Task: estimate the ML-r2SCAN result for Cu2CaO3 (Immm).
Answer: formation energy -1.5 eV/atom

Q: What does ML-r2SCAN+rVV10 give for cesium rubidium magnesium telluride (Cs₄Rb₂Mg₇Te₁₀) (Pm)?
A: The bulk modulus K is 20 GPa.